Estimates for ideal, clean interfaces

According to ML-r2SCAN+rVV10, rhombohedral GeTe(11-20) deposited on Cu2ZnSiTe4(110) has a work of separation of 0.63 J/m2.

According to ML-r2SCAN+rVV10, F-43m CdS(100) on F-43m AlAs(110) has a work of separation of 1.24 J/m2.

At the ML-r2SCAN+rVV10 level, Im-3m Na(110) on Pm-3n Nb3Te(110) shows a work of separation of 1.1 J/m2.

According to ML-r2SCAN+rVV10, Mo(100) deposited on ZnIn2Se4(100) (remark: this method failed a lab check: work of separation) has a work of separation of 2.1 J/m2.

At the ML-r2SCAN+rVV10 level, Pm-3m RuAl(100) on Cmc21 Rb2S3(010) (remark: this method failed a lab check: work of separation) shows a work of separation of 3.36 J/m2.

At the ML-r2SCAN+rVV10 level, Fm-3m BaO(100) on F-43m GaP(111)B shows a work of separation of 1.24 J/m2.

At the ML-r2SCAN+rVV10 level, LiF(100) deposited on GaSb(100) shows a work of separation of 0.29 J/m2.

According to ML-r2SCAN+rVV10, Fm-3m PrH2(110) on Pbam Ru5Si3(110) has a work of separation of 3.04 J/m2.

According to ML-r2SCAN+rVV10, P63/mmc Mg(10-10) on Im-3m V(100) has a work of separation of 2.27 J/m2.

At the ML-r2SCAN+rVV10 level, I-4 Ni3P(101) on C2/m Pt3Si(110) shows a work of separation of 3.18 J/m2.

At the ML-r2SCAN+rVV10 level, Fm-3m Ag(110) on P4/mbm YB4(110) shows a work of separation of 2.55 J/m2.

According to ML-r2SCAN+rVV10, Ni(001) on TiC(001) (rock salt structure) (remark: this method has passed no lab check, and failed one on pairs that react) has a work of separation of 3.56 J/m2.

According to ML-r2SCAN+rVV10, PrH2(111) deposited on SrGeTeO6(11-20) (remark: this method failed a lab check: work of separation) has a work of separation of 2.32 J/m2.

At the ML-r2SCAN+rVV10 level, Si2N2O(110) deposited on Sr3P2O8(0001) shows a work of separation of 1.97 J/m2.

According to ML-r2SCAN+rVV10, monoclinic MoO2(100) deposited on V2AlC(0001) has a work of separation of 3.76 J/m2.

At the ML-r2SCAN+rVV10 level, Nb3B2(110) deposited on Cu2GeS3(010) (remark: this method failed a lab check: work of separation) shows a work of separation of 3.63 J/m2.

According to ML-r2SCAN+rVV10, BaNiO3(10-10) deposited on ScPO4(110) has a work of separation of 0.51 J/m2.

At the ML-r2SCAN+rVV10 level, TaNi2(112) deposited on PmPo(100) shows a work of separation of 2.55 J/m2.

At the ML-r2SCAN+rVV10 level, Fm-3m Al(100) on P-1 HfZrO4(001) [baddeleyite (001)] (remark: this method failed a lab check: work of separation) shows a work of separation of 1.33 J/m2.

According to ML-r2SCAN+rVV10, AlTi4N3(0001) deposited on Ar(100) (remark: this method failed a lab check: work of separation) has a work of separation of 0.18 J/m2.

At the ML-r2SCAN+rVV10 level, LaSe(100) deposited on ZnSe(110) (remark: this method failed a lab check: work of separation) shows a work of separation of 0.69 J/m2.

At the ML-r2SCAN+rVV10 level, V2GaC(0001) deposited on InSb(110) (remark: this method failed a lab check: work of separation) shows a work of separation of 2.47 J/m2.

According to ML-r2SCAN+rVV10, TaNi2(110) deposited on Cs2HgO2(110) (remark: this method failed a lab check: work of separation) has a work of separation of 2.58 J/m2.

According to ML-r2SCAN+rVV10, CoPt(100) deposited on Sb2Te3(0001) (remark: this method failed a lab check: work of separation) has a work of separation of 1.72 J/m2.

According to ML-r2SCAN+rVV10, ZrB12(100) deposited on KF(100) (remark: this method failed a lab check: work of separation) has a work of separation of 0.7 J/m2.

According to ML-r2SCAN+rVV10, Ag(100) deposited on KNbO3(010) (remark: this method failed a lab check: work of separation) has a work of separation of 0.71 J/m2.

According to ML-r2SCAN+rVV10, a film of Ru(0001) on LaAlO3(11−20) (rhombohedral perovskite type) (remark: this method failed a lab check: a work of adhesion's change between two substrates) has a work of separation of 1.46 J/m2.

At the ML-r2SCAN+rVV10 level, Li(110) deposited on Y5Si3(0001) shows a work of separation of 1.49 J/m2.

At the ML-r2SCAN+rVV10 level, TaP(001) deposited on Fe4N(110) shows a work of separation of 4.23 J/m2.

At the ML-r2SCAN+rVV10 level, Ag(110) deposited on KLaO2(0001) (remark: this method failed a lab check: work of separation) shows a work of separation of 0.34 J/m2.

At the ML-r2SCAN+rVV10 level, Fm-3m InTe(110) on Fm-3m PtSn2(110) shows a work of separation of 1.05 J/m2.

At the ML-r2SCAN+rVV10 level, a film of Cu(111) on Ti-terminated Ti3AlC2(0001) (312 MAX type) (remark: this method has passed no lab check, and failed one on pairs that react) shows a work of separation of 4.12 J/m2.